Estimates for ideal, clean interfaces

Calculations on fcc Cu (100) deposited on rhombohedral InF₃ (011̄2) with ML-r2SCAN+rVV10 (remark: this method failed a lab check: work of separation) yield a work of separation of 1.04 J/m².
With ML-r2SCAN+rVV10, we obtain for tetragonal Mo₂B (101) deposited on tetragonal BaO₂ (001) (remark: this method failed a lab check: work of separation) a work of separation of 4.29 J/m².